The room-temperature ML-estimated band gap E_g of Cu4Gd2S9Se2 is 2.64 eV.
The room-temperature ML-estimated band gap E_g of P21/c SbTeCo is 0.29 eV.
The room-temperature ML-estimated band gap E_g of Ba2Cl17Hf6Mn is 2.77 eV.
The room-temperature ML-estimated band gap E_g of AsKTe4 is 0.50 eV.
The room-temperature ML-estimated band gap E_g of Bi3Na2Pb2SbSe9 is 0.26 eV.
The room-temperature ML-estimated band gap E_g of CoH3NaSr is 1.89 eV.
The room-temperature ML-estimated band gap E_g of I4/mmm La2Hf2O5S0.6Se1.4 is 2.47 eV.
The room-temperature ML-estimated band gap E_g of Ba3O16P4Pr2 is 7.08 eV.
The room-temperature ML-estimated band gap E_g of Y3MnHgS7 is 1.51 eV.
The room-temperature ML-estimated band gap E_g of SrMnH9 is 2.57 eV.
The room-temperature ML-estimated band gap E_g of BrGe2P3 is 2.26 eV.
The room-temperature ML-estimated band gap E_g of CsSe12Tl3V2 is 0.69 eV.